Estimated by a model fitted to DFT

Compound & Symmetry & Case & Functional & Migration barrier [eV] \\
\hline
SiC & F-43m & In migration by the vacancy mechanism, 3C, on C's site, paired with a vacancy of C, charge +1 & ML-estimated r2SCAN meta-GGA & 7.3 \\
tetragonal O$_{2}$Zr & - & Co interstitial migration, 3+ charge state & surrogate r2SCAN meta-GGA & 2.64 \\
corundum Al$_{2}$O$_{3}$ & - & W interstitial migration, 6+ charge state & ML-estimated r2SCAN meta-GGA & 5.02 \\
Si & Fd-3m & Ag migration by the vacancy mechanism, diamond-cubic, on Si's site, paired with a vacancy of Si, charge +1 & surrogate HSE06 hybrid DFT & 1.33 \\
zinc-blende CdTe & - & Cd-vacancy-assisted migration of Cd-site Si, neutral charge state & ML-predicted HSE06 hybrid DFT & 2.06 \\